Al3Pt on top of a-HfO2, with 2 interfacial O atoms per nm² by ML-DFT (r2SCAN) (remark: a learned potential made the glass; this method failed a lab check) => effective work function 3.52 eV
Ta8H10Cu2F4N4O2 (P21/c) by ML-hybrid DFT (HSE06) => estimated energy gap 0.15 eV
La0.5Bi0.5ScO3/CaZrO3 on NdGaO3(001) by an ML model of a dielectric-dependent hybrid + spin-orbit coupling (remark: this method failed a lab check) => valence band step from CaZrO3 to La0.5Bi0.5ScO3 1.32 eV
Nb5ZrGe5 (I222, #23) by ML-DFT (r2SCAN) => formation energy -0.55 eV/atom
film of orthorhombic CuTe(001) on cubic CdSe(100) by ML-r²SCAN+rVV10 with HSE06 band edges (remark: this method failed a lab check) => Schottky barrier Φn 0.72 eV
SrNi4O5 (P3m1, #156) by ML-DFT (r2SCAN) => r2SCAN high-frequency relative permittivity 5.44
HfPd (Pm-3m) by ML-DFT (r2SCAN) (remark: without LO-TO splitting) => highest optical phonon frequency at Γ 134 1/cm
CaCu2Co(10-11) (R-3m, #166) by ML-r²SCAN+rVV10 => surface energy σ 1.36 J m⁻²
Zr5Si3–c-BN(001) interface by ML-DFT (r2SCAN) => interfacial energy 3.40 J m⁻²
amorphous silicon strontium yttrium oxynitride (Si0.7Sr0.22Y0.08O0.888N0.568) by an ML model of a learned potential => density 3.35 g/cm^3
Pt3Cu on top of a-SiO2 by ML-DFT (r2SCAN) (remark: a learned potential made the glass; this method failed a lab check) => effective work function 4.94 eV
Th2NbGa4Au7(100) (P-4, #81) by ML-DFT (r2SCAN) => surface energy σ 1.14 J m⁻²